Task: estimate the ML-HSE06 + SOC result for Ge/Si0.1875Ge0.71875Sn0.09375 on Si0.75Ge0.25(001) (remark: this method failed a lab check).
Answer: valence band discontinuity ΔE<sub>v</sub> (positive if higher in Ge) -0.02 eV

Q: What does ML-HSE06 + SOC give for the Si/Ge<sub>0.9375</sub>Sn<sub>0.0625</sub> heterojunction, pseudomorphic on AlAs<sub>0.5625</sub>P<sub>0.4375</sub>(110) (remark: this method failed a lab check)?
A: The valence band discontinuity ΔE<sub>v</sub> (positive if higher in Si) is -0.96 eV.

Q: What does ML-HSE06 + SOC give for the MgTe/Cd<sub>0.125</sub>Mg<sub>0.875</sub>Te heterojunction, pseudomorphic on CdTe(110) (remark: this method failed a lab check)?
A: The valence band discontinuity ΔE<sub>v</sub> (positive if higher in MgTe) is -0.12 eV.

Q: What does ML-HSE06 + SOC give for the Si/Ge<sub>0.9375</sub>Sn<sub>0.0625</sub> heterojunction, pseudomorphic on Ge(110) (remark: this method failed a lab check)?
A: The valence band discontinuity ΔE<sub>v</sub> (positive if higher in Si) is -0.73 eV.

Q: What does ML-HSE06 + SOC give for the In<sub>0.4375</sub>Ga<sub>0.5625</sub>As/In<sub>0.0625</sub>Al<sub>0.5625</sub>Ga<sub>0.375</sub>As<sub>0.875</sub>P<sub>0.125</sub> heterojunction, pseudomorphic on InP(001) (remark: this method failed a lab check)?
A: The valence band discontinuity ΔE<sub>v</sub> (positive if higher in In<sub>0.4375</sub>Ga<sub>0.5625</sub>As) is 0.19 eV.

Q: What does ML-HSE06 + SOC give for the In<sub>0.1875</sub>Al<sub>0.5625</sub>Ga<sub>0.25</sub>As<sub>0.9375</sub>Sb<sub>0.0625</sub>/Zn<sub>0.6875</sub>Mg<sub>0.3125</sub>S<sub>0.1875</sub>Se<sub>0.8125</sub> heterojunction, pseudomorphic on Ge(110) (remark: this method failed a lab check)?
A: The valence band discontinuity ΔE<sub>v</sub> (positive if higher in In<sub>0.1875</sub>Al<sub>0.5625</sub>Ga<sub>0.25</sub>As<sub>0.9375</sub>Sb<sub>0.0625</sub>) is 1.33 eV.

Q: What does ML-HSE06 + SOC give for the Si<sub>0.5</sub>Ge<sub>0.5</sub>/Sn heterojunction, pseudomorphic on Si<sub>0.75</sub>Ge<sub>0.25</sub>(001) (remark: this method failed a lab check)?
A: The valence band discontinuity ΔE<sub>v</sub> (positive if higher in Si<sub>0.5</sub>Ge<sub>0.5</sub>) is -0.63 eV.

Q: What does ML-HSE06 + SOC give for In0.5625Al0.4375P/AlAs0.875Sb0.125 on GaAs(001) (remark: this method failed a lab check)?
A: The valence band discontinuity ΔE<sub>v</sub> (positive if higher in In<sub>0.5625</sub>Al<sub>0.4375</sub>P) is -0.46 eV.

Task: estimate the ML-HSE06 + SOC result for the ZnSe<sub>0.6875</sub>Te<sub>0.3125</sub>/In<sub>0.1875</sub>Ga<sub>0.8125</sub>As heterojunction, pseudomorphic on InP(001) (remark: this method failed a lab check).
Answer: valence band discontinuity ΔE<sub>v</sub> (positive if higher in ZnSe<sub>0.6875</sub>Te<sub>0.3125</sub>) -0.53 eV

Q: What does ML-HSE06 + SOC give for the In<sub>0.125</sub>Ga<sub>0.875</sub>As<sub>0.625</sub>Sb<sub>0.375</sub>/Ge heterojunction, pseudomorphic on InP(001) (remark: this method failed a lab check)?
A: The valence band discontinuity ΔE<sub>v</sub> (positive if higher in In<sub>0.125</sub>Ga<sub>0.875</sub>As<sub>0.625</sub>Sb<sub>0.375</sub>) is -0.32 eV.

Q: What does ML-HSE06 + SOC give for the In<sub>0.8125</sub>Ga<sub>0.1875</sub>As/In<sub>0.3125</sub>Ga<sub>0.6875</sub>As<sub>0.9375</sub>P<sub>0.0625</sub> heterojunction, pseudomorphic on GaAs(001) (remark: this method failed a lab check)?
A: The valence band discontinuity ΔE<sub>v</sub> (positive if higher in In<sub>0.8125</sub>Ga<sub>0.1875</sub>As) is 0.18 eV.

Q: What does ML-HSE06 + SOC give for the In<sub>0.375</sub>Ga<sub>0.625</sub>As<sub>0.75</sub>P<sub>0.25</sub>/Al<sub>0.6875</sub>Ga<sub>0.3125</sub>As heterojunction, pseudomorphic on GaAs(001) (remark: this method failed a lab check)?
A: The valence band discontinuity ΔE<sub>v</sub> (positive if higher in In<sub>0.375</sub>Ga<sub>0.625</sub>As<sub>0.75</sub>P<sub>0.25</sub>) is 0.40 eV.

Task: estimate the ML-HSE06 + SOC result for the InAs<sub>0.875</sub>Sb<sub>0.125</sub>/In<sub>0.625</sub>Ga<sub>0.375</sub>As<sub>0.5</sub>Sb<sub>0.5</sub> heterojunction, pseudomorphic on ZnTe(001) (remark: this method failed a lab check).
Answer: valence band discontinuity ΔE<sub>v</sub> (positive if higher in InAs<sub>0.875</sub>Sb<sub>0.125</sub>) -0.25 eV

Task: estimate the ML-HSE06 + SOC result for Ge/Si0.125Ge0.875 on Si(110) (remark: this method failed a lab check).
Answer: valence band discontinuity ΔE<sub>v</sub> (positive if higher in Ge) 0.15 eV

Q: What does ML-HSE06 + SOC give for CdS0.8125Se0.1875/GaSb on InP(001) (remark: this method failed a lab check)?
A: The valence band discontinuity ΔE<sub>v</sub> (positive if higher in CdS<sub>0.8125</sub>Se<sub>0.1875</sub>) is -2.00 eV.

Q: What does ML-HSE06 + SOC give for the InP/In<sub>0.25</sub>Ga<sub>0.75</sub>P heterojunction, pseudomorphic on InP(001) (remark: this method failed a lab check)?
A: The valence band discontinuity ΔE<sub>v</sub> (positive if higher in InP) is -0.30 eV.

Q: What does ML-HSE06 + SOC give for the In<sub>0.3125</sub>Ga<sub>0.6875</sub>As<sub>0.25</sub>Sb<sub>0.75</sub>/In<sub>0.1875</sub>Al<sub>0.8125</sub>As<sub>0.1875</sub>Sb<sub>0.8125</sub> heterojunction, pseudomorphic on InP(001) (remark: this method failed a lab check)?
A: The valence band discontinuity ΔE<sub>v</sub> (positive if higher in In<sub>0.3125</sub>Ga<sub>0.6875</sub>As<sub>0.25</sub>Sb<sub>0.75</sub>) is 0.35 eV.

Q: What does ML-HSE06 + SOC give for Si0.0625Ge0.9375/Si0.96875Sn0.03125 on GaAs(001) (remark: this method failed a lab check)?
A: The valence band discontinuity ΔE<sub>v</sub> (positive if higher in Si<sub>0.0625</sub>Ge<sub>0.9375</sub>) is 0.51 eV.

Q: What does ML-HSE06 + SOC give for the GaAs<sub>0.6875</sub>P<sub>0.3125</sub>/Si<sub>0.3125</sub>Ge<sub>0.6875</sub> heterojunction, pseudomorphic on Ge(110) (remark: this method failed a lab check)?
A: The valence band discontinuity ΔE<sub>v</sub> (positive if higher in GaAs<sub>0.6875</sub>P<sub>0.3125</sub>) is -0.46 eV.

Task: estimate the ML-HSE06 + SOC result for the In<sub>0.3125</sub>Ga<sub>0.6875</sub>As<sub>0.4375</sub>P<sub>0.5625</sub>/AlAs<sub>0.625</sub>P<sub>0.375</sub> heterojunction, pseudomorphic on In<sub>0.5625</sub>Al<sub>0.4375</sub>P(110) (remark: this method failed a lab check).
Answer: valence band discontinuity ΔE<sub>v</sub> (positive if higher in In<sub>0.3125</sub>Ga<sub>0.6875</sub>As<sub>0.4375</sub>P<sub>0.5625</sub>) 0.43 eV

Q: What does ML-HSE06 + SOC give for the In<sub>0.5625</sub>Al<sub>0.4375</sub>As<sub>0.875</sub>Sb<sub>0.125</sub>/In<sub>0.875</sub>Ga<sub>0.125</sub>As heterojunction, pseudomorphic on CdS(001) (remark: this method failed a lab check)?
A: The valence band discontinuity ΔE<sub>v</sub> (positive if higher in In<sub>0.5625</sub>Al<sub>0.4375</sub>As<sub>0.875</sub>Sb<sub>0.125</sub>) is -0.12 eV.

Q: What does ML-HSE06 + SOC give for the ZnO/In<sub>0.25</sub>Al<sub>0.75</sub>N heterojunction, pseudomorphic on GaN(0001) (remark: this method failed a lab check)?
A: The valence band discontinuity ΔE<sub>v</sub> (positive if higher in ZnO) is 0.28 eV.

Task: estimate the ML-HSE06 + SOC result for the CdSe<sub>0.1875</sub>Te<sub>0.8125</sub>/CdSe<sub>0.3125</sub>Te<sub>0.6875</sub> heterojunction, pseudomorphic on CdTe(001) (remark: this method failed a lab check).
Answer: valence band discontinuity ΔE<sub>v</sub> (positive if higher in CdSe<sub>0.1875</sub>Te<sub>0.8125</sub>) 0.03 eV

Q: What does ML-HSE06 + SOC give for the Al<sub>0.5</sub>Ga<sub>0.5</sub>As/In<sub>0.25</sub>Al<sub>0.4375</sub>Ga<sub>0.3125</sub>As<sub>0.8125</sub>P<sub>0.1875</sub> heterojunction, pseudomorphic on InP(001) (remark: this method failed a lab check)?
A: The valence band discontinuity ΔE<sub>v</sub> (positive if higher in Al<sub>0.5</sub>Ga<sub>0.5</sub>As) is 0.08 eV.

Task: estimate the ML-HSE06 + SOC result for the AlAs/In<sub>0.125</sub>Al<sub>0.875</sub>Sb heterojunction, pseudomorphic on InP(001) (remark: this method failed a lab check).
Answer: valence band discontinuity ΔE<sub>v</sub> (positive if higher in AlAs) -0.96 eV

Task: estimate the ML-HSE06 + SOC result for the Zn<sub>0.3125</sub>Cd<sub>0.6875</sub>Se/In<sub>0.5</sub>Al<sub>0.5</sub>As<sub>0.875</sub>P<sub>0.125</sub> heterojunction, pseudomorphic on InP(001) (remark: this method failed a lab check).
Answer: valence band discontinuity ΔE<sub>v</sub> (positive if higher in Zn<sub>0.3125</sub>Cd<sub>0.6875</sub>Se) -0.52 eV

Task: estimate the ML-HSE06 + SOC result for InAs0.875Sb0.125/AlAs0.125Sb0.875 on In0.75Al0.25As(001) (remark: this method failed a lab check).
Answer: valence band discontinuity ΔE<sub>v</sub> (positive if higher in InAs<sub>0.875</sub>Sb<sub>0.125</sub>) 0.00 eV

Task: estimate the ML-HSE06 + SOC result for the Al<sub>0.3125</sub>Ga<sub>0.6875</sub>As/Al<sub>0.125</sub>Ga<sub>0.875</sub>As<sub>0.9375</sub>Sb<sub>0.0625</sub> heterojunction, pseudomorphic on GaAs(001) (remark: this method failed a lab check).
Answer: valence band discontinuity ΔE<sub>v</sub> (positive if higher in Al<sub>0.3125</sub>Ga<sub>0.6875</sub>As) -0.23 eV

Q: What does ML-HSE06 + SOC give for the Hg<sub>0.25</sub>Zn<sub>0.75</sub>S<sub>0.125</sub>Te<sub>0.875</sub>/In<sub>0.5</sub>Al<sub>0.4375</sub>Ga<sub>0.0625</sub>As heterojunction, pseudomorphic on InP<sub>0.5625</sub>Sb<sub>0.4375</sub>(110) (remark: this method failed a lab check)?
A: The valence band discontinuity ΔE<sub>v</sub> (positive if higher in Hg<sub>0.25</sub>Zn<sub>0.75</sub>S<sub>0.125</sub>Te<sub>0.875</sub>) is 0.04 eV.

Task: estimate the ML-HSE06 + SOC result for the Al<sub>0.0625</sub>Ga<sub>0.9375</sub>As/In<sub>0.3125</sub>Al<sub>0.5625</sub>Ga<sub>0.125</sub>P heterojunction, pseudomorphic on GaP(001) (remark: this method failed a lab check).
Answer: valence band discontinuity ΔE<sub>v</sub> (positive if higher in Al<sub>0.0625</sub>Ga<sub>0.9375</sub>As) 0.86 eV

Task: estimate the ML-HSE06 + SOC result for the GaAs<sub>0.5625</sub>P<sub>0.1875</sub>Sb<sub>0.25</sub>/Cd<sub>0.0625</sub>Mg<sub>0.9375</sub>S heterojunction, pseudomorphic on Si(110) (remark: this method failed a lab check).
Answer: valence band discontinuity ΔE<sub>v</sub> (positive if higher in GaAs<sub>0.5625</sub>P<sub>0.1875</sub>Sb<sub>0.25</sub>) 2.54 eV

Q: What does ML-HSE06 + SOC give for the In<sub>0.1875</sub>Al<sub>0.5625</sub>Ga<sub>0.25</sub>Sb/In<sub>0.0625</sub>Al<sub>0.75</sub>Ga<sub>0.1875</sub>As heterojunction, pseudomorphic on In<sub>0.875</sub>Al<sub>0.125</sub>As(001) (remark: this method failed a lab check)?
A: The valence band discontinuity ΔE<sub>v</sub> (positive if higher in In<sub>0.1875</sub>Al<sub>0.5625</sub>Ga<sub>0.25</sub>Sb) is 0.68 eV.